Neural-network predictions for materials that may not exist.

formula, symmetry, system, functional, remark, result
Ge0.9375Sn0.0625/Si0.21875Ge0.78125 on Si0.25Ge0.75(110), -, -, ML-HSE06 with spin–orbit coupling, this method failed a lab check, electron barrier from the first layer into the second 0.13 eV
Ni(110)/ML MoSi2N4 junction, -, -, ML-r2SCAN+rVV10 with HSE06 band edges, this method failed a lab check, electron barrier 0.00 eV
ZrNiLi2, Cmcm, -, ML-r2SCAN, -, bulk modulus 65 GPa
GdOBr, #129, Te dopant on a Br site (Te_{Br}), ML-r2SCAN with HSE06 band edges, further charges may be stable, transition level above valence band (+1/0) 1.55 eV
amorphous Sb46Ag3Se51, -, -, ML-r2SCAN+rVV10, a learned potential made the glass, Young's modulus 21.4 GPa
amorphous Si oxynitride with 24% N, -, -, ML-r2SCAN, a learned potential made the glass, static dielectric constant 4.82
film of AgMg(110) on SrMoO4(112), -, -, ML-r2SCAN+rVV10, this method failed a lab check, work of separation 0.82 J/m²
MgSc4V7O16, R-3m, (10-14) surface, ML-r2SCAN+U, -, ionization energy 3.44 eV
MgAl2TeSe3, #1, -, ML-r2SCAN+rVV10, -, hole mass 1.37 m_e
Zr5HfN6, #12, (10-1) facet, an ML model of the study of adsorption in HSE06+D4 (starting from r2SCAN's structures), -, adsorption energy of H by HSE06+D4 -0.50 eV
RuSiS4, I41/amd, -, ML-r2SCAN, -, mean linear thermal expansion at 300 K 6.4 ppm/K
"LaGaxSc1−xO3 (x = 0.25)–CaHfO3 heterointerface, pseudomorphic on KTaO3(001)", -, -, an ML model of a dielectric-dependent hybrid with spin–orbit coupling, this method failed a lab check, electron barrier from the first layer into the second -0.21 eV
AgNbO3/Y0.5Bi0.5ScO3 on KTaO3(001), -, -, an ML model of a dielectric-dependent hybrid with spin–orbit coupling, this method failed a lab check, hole barrier from the first layer into the second -0.10 eV
CoOsP, #62, (101) facet, ML-r2SCAN, -, work function 4.86 eV
CaPdAl6, P4/mmm, -, ML-r2SCAN, -, energy of formation -0.42 eV/atom
ScNb2Tc2, #166, -, ML-r2SCAN, -, energy of formation -0.28 eV/atom
Fm-3m PbSe(100) on P-4m2 Ga2AsP(100) [zincblende (110)], -, -, ML-r2SCAN+rVV10 with HSE06 band edges, -, valence offset (film less substrate) 0.19 eV
amorphous Pb47Pd29Ti24 oxide, -, -, ML-r2SCAN+rVV10, a learned potential made the glass, formation energy -1.77 eV/atom
"film of crystalline Mo3HfN4 on amorphous Al2O3, with 2 O/nm² at the interface", -, -, ML-r2SCAN, a learned potential made the glass, unrelaxed work of separation 2.94 J/m²
film of Cr(111) on Ba5Ta4O15(0001), -, -, ML-r2SCAN+rVV10 with HSE06 band edges, this method failed a lab check, electron barrier 0.35 eV
BaPbBr2F2, P4mm, -, ML-r2SCAN, -, energy of formation -2.65 eV/atom
Y2O3, P-3m1, Bi on O's site, ML-r2SCAN with HSE06 band edges, further charges may be stable, transition level above valence band (0/-1) 3.14 eV
Mn3NiP4, Pm, (011) surface, ML-r2SCAN, -, work function 5.02 eV
TaPt2, Immm, (001) surface, ML-r2SCAN, -, work function 5.26 eV